Estimates, from a fitted model

# ML-estimated Vickers hardness [GPa]; ML-estimated Debye θ [K]; ML-estimated total thermal conductivity [W/mK]; ML-estimated formation energy [eV/atom]; ML-estimated melting point [K]
barium gadolinium oxide (BaGd₂O₄): 6.2, 345, 1.76, -3.56, 2300
Sc₄GeC₄: 8, 587, 17.2, -0.65, 2000
Nd-Er compound Nd₀.₉Er₀.₁: 0.52, 158, 8.8, -0.06, 1300
silver arsenide: 1.5, 195, 20.9, 0.03, 920
ruthenium phosphide (Ru₁₂P₅): 9, 354, 5.7, -0.41, 1800
Rb-Hg compound Rb₅Hg₁₉: 0.52, 88.3, 11.8, -0.22, 440
iron silver sulfide (FeAg₂S₂): 1.0, 202, 0.78, -0.30, 1100
PtInSe: 4.6, 245, 3.39, -0.56, 1300